Predictions of a model fitted to DFT for possibly hypothetical materials (not first-principles results).

ML-r2SCAN shifted to the HSE06 gap run on O₇Sc₂Zr₂ [C2/m] finished: birefringence in the long-wavelength limit = 0.046
ML-r2SCAN shifted to the HSE06 gap run on magnesium hexafluorostannate [R-3] finished: birefringence in the long-wavelength limit = 0.0030
ML-r2SCAN+rVV10 shifted to the HSE06 gap run on B₁₄CoH₂₆N₂₀S₂ [P-1] finished: birefringence in the long-wavelength limit = 0.094
ML-r2SCAN shifted to the HSE06 gap run on BC₃Cl₈F₄ [P2₁/c] finished: birefringence in the long-wavelength limit = 0.101